Surrogate-model predictions

{"compound": "cubic indium monophosphide", "space_group": "No. 216", "system": "complex of a Nb-for-In substitution and a F interstitial", "method": "ML-predicted DFT-HSE06", "association energy (Nb_In^{×} + F_i′ → (Nb_In–F_i)′, isolated defects minus complex) [eV]": 0.34}
{"compound": "2H-moly disulfide", "system": "complex of a Hf-for-Mo substitution and a Mo vacancy defect", "method": "surrogate DFT-HSE06", "association energy (Hf_Mo′ + v_Mo^{×} → (Hf_Mo–v_Mo)′, isolated defects minus complex) [eV]": 1.22}
{"compound": "2H-aluminium nitride", "system": "complex of a Ga-for-Al substitution and a vanadium interstitial", "method": "estimated DFT-HSE06", "association energy (Ga_Al^{×} + vanadium_i^{×} → (Ga_Al–vanadium_i)^{×}, isolated defects minus complex) [eV]": 0.22}
{"compound": "zinc-blende SiGe", "space_group": "F-43m", "system": "Al on Si's site next to interstitial K, an ordered alloy", "method": "ML-DFT-HSE06", "association energy (neutral defects, isolated defects minus complex) [eV]": 1.53}
{"compound": "zinc blende gallium monoarsenide", "space_group": "No. 216", "system": "complex of a Na-for-Ga substitution and a Nb-for-Ga substitution", "method": "ML-predicted DFT-HSE06", "association energy (Na_Ga′′ + Nb_Ga^{••} → (Na_Ga–Nb_Ga)^{×}, isolated defects minus complex) [eV]": 1.2}
{"compound": "hafnium(IV) oxide", "space_group": "No. 29", "system": "complex of an Al-for-Hf substitution and a Cu interstitial", "method": "surrogate DFT-HSE06", "association energy (Al_Hf′ + Cu_i^{•} → (Al_Hf–Cu_i)^{×}, isolated defects minus complex) [eV]": 0.96}
{"compound": "beta-Ga2O3", "space_group": "C2/m", "system": "Al on Ga's site next to Y on Ga's site", "method": "ML-predicted DFT-HSE06", "association energy (Al_Ga^{×} + Y_Ga^{×} → (Al_Ga–Y_Ga)^{×}, isolated defects minus complex) [eV]": 0.04}
{"compound": "c-diindium trioxide", "system": "complex of a B-for-In substitution and a Hf-for-In substitution", "method": "ML-estimated DFT-HSE06", "association energy (B_In^{×} + Hf_In^{•} → (B_In–Hf_In)^{•}, isolated defects minus complex) [eV]": 0.18}
{"compound": "red copper oxide", "space_group": "No. 224", "system": "complex of a Ta-for-Cu substitution and a Li interstitial", "method": "estimated DFT-HSE06", "association energy (Fermi energy at mid-gap, isolated defects minus complex) [eV]": -0.51}
{"compound": "HfSiO4", "space_group": "I41/amd", "system": "As on O's site next to Sb on Si's site", "method": "ML-estimated DFT-HSE06", "association energy (neutral defects, isolated defects minus complex) [eV]": 3.77}
{"compound": "alpha-quartz silicon(IV) oxide", "space_group": "No. 154", "system": "complex of a Na-for-Si substitution and a Na interstitial", "method": "surrogate DFT-HSE06", "association energy (neutral defects, isolated defects minus complex) [eV]": 7.75}
{"compound": "m-zirconium(IV) oxide", "system": "complex of a W-for-Zr substitution and a Cr interstitial", "method": "ML-estimated DFT-HSE06", "association energy (W_Zr^{••} + Cr_i^{•••} → (W_Zr–Cr_i)^{•••••}, isolated defects minus complex) [eV]": -0.93}
{"compound": "diamond cubic elemental silicon", "system": "complex of a N interstitial and a Ni interstitial", "method": "surrogate DFT-HSE06", "association energy (N_i^{•} + Ni_i^{×} → (N_i–Ni_i)^{•}, isolated defects minus complex) [eV]": 0.76}
{"compound": "theta-aluminum(III) oxide", "system": "complex of a Zn-for-Al substitution and an Al vacancy defect", "method": "ML-DFT-HSE06", "association energy (Zn_Al′ + v_Al′ → (Zn_Al–v_Al)′′, isolated defects minus complex) [eV]": -0.33}
{"compound": "A-type lanthanum sesquioxide", "system": "complex of a Hf-for-La substitution and a Re-for-La substitution", "method": "ML-estimated DFT-HSE06", "association energy (Fermi energy at mid-gap, isolated defects minus complex) [eV]": 0.23}
{"compound": "periclase (magnesium monoxide)", "system": "complex of a F-for-O substitution and a Cu interstitial", "method": "ML-DFT-HSE06", "association energy (Fermi energy at the conduction band edge, isolated defects minus complex) [eV]": 1.29}
{"compound": "wurtzite zinc monoxide", "space_group": "No. 186", "system": "complex of a F-for-O substitution and a Sc-for-Zn substitution", "method": "ML-estimated DFT-HSE06", "association energy (F_O^{•} + Sc_Zn^{•} → (F_O–Sc_Zn)^{••}, isolated defects minus complex) [eV]": -0.66}
{"compound": "zinc blende cadmium(II) telluride", "space_group": "No. 216", "system": "complex of a Cl-for-Te substitution and a N-for-Te substitution", "method": "ML-estimated DFT-HSE06", "association energy (neutral defects, isolated defects minus complex) [eV]": 1.85}
{"compound": "wurtzite gallium mononitride", "system": "complex of a Cd-for-Ga substitution and a Cl-for-N substitution", "method": "ML-predicted DFT-HSE06", "association energy (neutral defects, isolated defects minus complex) [eV]": 3.79}
{"compound": "hexagonal boron nitride", "system": "complex of an In-for-B substitution and a P-for-N substitution", "method": "surrogate DFT-HSE06", "association energy (In_B^{×} + P_N^{•} → (In_B–P_N)^{•}, isolated defects minus complex) [eV]": 1.31}
{"compound": "indium gallium zinc oxide", "space_group": "No. 10", "system": "complex of a Ge-for-Zn substitution and an Y-for-In substitution, compositionally ordered alloy", "method": "ML-DFT-HSE06", "association energy (neutral defects, isolated defects minus complex) [eV]": 0.05}
{"compound": "3C-carborundum", "system": "complex of an Y-for-C substitution and a Si vacancy defect", "method": "surrogate DFT-HSE06", "association energy (Y_C^{×} + v_Si^{×} → (Y_C–v_Si)^{×}, isolated defects minus complex) [eV]": 5.28}
{"compound": "cubic zinc monosulfide", "system": "complex of a Na-for-Zn substitution and a C interstitial", "method": "surrogate DFT-HSE06", "association energy (Na_Zn′ + C_i′ → (Na_Zn–C_i)′′, isolated defects minus complex) [eV]": -0.03}
{"compound": "quartz-type germanium(IV) oxide", "system": "complex of a Cr interstitial and a Li interstitial", "method": "ML-estimated DFT-HSE06", "association energy (Cr_i^{×} + Li_i^{×} → (Cr_i–Li_i)^{×}, isolated defects minus complex) [eV]": 1.54}